Properties predicted by machine learning for known or invented materials (not calculations):

With ML-r2SCAN, we obtain for Rb2Sc2SeS3 in R-3m, rhombohedral an isotopically pure average lattice thermal conductivity at room temperature (r2SCAN, BTE) of 3.4 W m⁻¹ K⁻¹.
Calculations on Ba3CeSn2O9 in P-3m1 (at 300 K) with ML-r2SCAN yield an isotopically pure lattice thermal conductivity of 4.4 W m⁻¹ K⁻¹.
Calculations on YAuS2 in Pmn2_1, orthorhombic (300 K) with ML-r2SCAN+rVV10 yield an isotopically pure lattice thermal conductivity of 1.54 W m⁻¹ K⁻¹.
Calculations on CsDyGeS4 in Cmcm, orthorhombic (temperature: 300) with ML-r2SCAN+rVV10 yield an isotopically pure average lattice thermal conductivity at room temperature (r2SCAN, BTE) of 1.43 W m⁻¹ K⁻¹.
Calculations on Sr2Hf3O8 in C2/m, monoclinic with ML-r2SCAN yield an isotopically pure average lattice thermal conductivity at room temperature (r2SCAN, BTE) of 7.0 W m⁻¹ K⁻¹.
Calculations on Sr6Si2SnO12 in Pbam (at 300 K) with ML-r2SCAN yield an isotopically pure lattice thermal conductivity of 2.00 W m⁻¹ K⁻¹.
Calculations on Zn2AuAlTe4 in Pmn2_1, orthorhombic (temperature: 300) with ML-r2SCAN+rVV10 yield an isotopically pure average lattice thermal conductivity at room temperature (r2SCAN, BTE) of 1.17 W m⁻¹ K⁻¹.
Calculations on Ba2Ag4Ge3Sb6S16 in P-1, triclinic (300 K) with ML-r2SCAN yield an isotopically pure lattice thermal conductivity of 0.56 W m⁻¹ K⁻¹.
Calculations on Ra3Si4P6 in P2_1/m, monoclinic (temperature: 300) with ML-r2SCAN yield an isotopically pure average lattice thermal conductivity at room temperature (r2SCAN, BTE) of 1.08 W m⁻¹ K⁻¹.
With ML-r2SCAN, we obtain for C6H8N4O2 in P2_1/c, monoclinic an isotopically pure average lattice thermal conductivity at room temperature (r2SCAN, BTE) of 2.42 W m⁻¹ K⁻¹.
Calculations on KY2CuO4 in P-3m1 (at 300 K) with ML-r2SCAN yield an isotopically pure lattice thermal conductivity of 9.8 W m⁻¹ K⁻¹.
Calculations on Rb2CeNpS4 in P2/m, monoclinic (temperature: 300) with ML-r2SCAN+rVV10 yield an isotopically pure average lattice thermal conductivity at room temperature (r2SCAN, BTE) of 3.2 W m⁻¹ K⁻¹.
With ML-r2SCAN, we obtain for Ba2PdH4 in Pnma, orthorhombic (temperature: 300) an isotopically pure average lattice thermal conductivity at room temperature (r2SCAN, BTE) of 1.90 W m⁻¹ K⁻¹.
With ML-r2SCAN+U, we obtain for NiCoGaO4 in P4_122, tetragonal (300 K) an isotopically pure lattice thermal conductivity of 46 W m⁻¹ K⁻¹.
With ML-r2SCAN+rVV10, we obtain for K3CeY2Te6 in C2/m, monoclinic (300 K) an isotopically pure lattice thermal conductivity of 2.64 W m⁻¹ K⁻¹.
Calculations on Cu3Se2F2 in P2_1/c, monoclinic (300 K) with ML-r2SCAN yield an isotopically pure lattice thermal conductivity of 1.35 W m⁻¹ K⁻¹.
With ML-r2SCAN+rVV10, we obtain for Cs2LaCuSnTe2Se4 in P1, triclinic (temperature: 300) an isotopically pure average lattice thermal conductivity at room temperature (r2SCAN, BTE) of 0.38 W m⁻¹ K⁻¹.
Calculations on Sr2OS in Pmmn with ML-r2SCAN yield an isotopically pure average lattice thermal conductivity at room temperature (r2SCAN, BTE) of 4.9 W m⁻¹ K⁻¹.
With ML-r2SCAN, we obtain for Ba3Sr2Np3SbN11 in R3m (temperature: 300) an isotopically pure average lattice thermal conductivity at room temperature (r2SCAN, BTE) of 3.16 W m⁻¹ K⁻¹.
With ML-r2SCAN, we obtain for Ba4HfN4 in P-1, triclinic (300 K) an isotopically pure lattice thermal conductivity of 1.01 W m⁻¹ K⁻¹.
With ML-r2SCAN, we obtain for Ca5(PO4)3Cl in P6_3/m, hexagonal (300 K) an isotopically pure lattice thermal conductivity of 1.42 W m⁻¹ K⁻¹.
With ML-r2SCAN, we obtain for TiAuAl in F-43m, cubic (300 K) an isotopically pure lattice thermal conductivity of 29.2 W m⁻¹ K⁻¹.
With ML-r2SCAN+U, we obtain for CsGdMo2O8 in P-3m1, trigonal (300 K) an isotopically pure lattice thermal conductivity of 0.99 W m⁻¹ K⁻¹.
Calculations on GeAsS in P-1, triclinic with ML-r2SCAN+rVV10 yield an isotopically pure average lattice thermal conductivity at room temperature (r2SCAN, BTE) of 8.5 W m⁻¹ K⁻¹.
With ML-r2SCAN+rVV10, we obtain for Sr3NbAs3O in Pnma, orthorhombic an isotopically pure average lattice thermal conductivity at room temperature (r2SCAN, BTE) of 3.5 W m⁻¹ K⁻¹.
With ML-r2SCAN+rVV10, we obtain for K5AuSb2 in R-3m an isotopically pure average lattice thermal conductivity at room temperature (r2SCAN, BTE) of 0.61 W m⁻¹ K⁻¹.
With ML-r2SCAN+rVV10, we obtain for NaSn3SbTe5 in R3m an isotopically pure average lattice thermal conductivity at room temperature (r2SCAN, BTE) of 0.78 W m⁻¹ K⁻¹.
Calculations on LiCd2GaSe4 in Pmn2_1, orthorhombic (300 K) with ML-r2SCAN yield an isotopically pure lattice thermal conductivity of 3.6 W m⁻¹ K⁻¹.
Calculations on RbSrSnNbO6 in P4/nmm, tetragonal with ML-r2SCAN yield an isotopically pure average lattice thermal conductivity at room temperature (r2SCAN, BTE) of 7.4 W m⁻¹ K⁻¹.
With ML-r2SCAN+rVV10, we obtain for Cs3BaZrSbTe3 in P2_1/c, monoclinic an isotopically pure average lattice thermal conductivity at room temperature (r2SCAN, BTE) of 0.267 W m⁻¹ K⁻¹.
Calculations on Ba10Zn3Hg2Te15 in Immm, orthorhombic (300 K) with ML-r2SCAN yield an isotopically pure lattice thermal conductivity of 0.51 W m⁻¹ K⁻¹.
With ML-r2SCAN+rVV10, we obtain for La3Ag3Bi4 in I-43d, cubic (300 K) an isotopically pure lattice thermal conductivity of 1.67 W m⁻¹ K⁻¹.